amorphous Zr0.7Si0.3O2 on 3C-SiC by ML-r2SCAN with hybrid band edges (remark: a learned potential made the glass; this method failed a lab check) -> electron barrier height 2.3 eV
a-Zr0.6Dy0.4O1.54N0.17/4H-SiC stack by ML-r2SCAN with hybrid band edges (remark: a learned potential made the glass; this method failed a lab check; 4f levels left out) -> electron barrier height 0.1 eV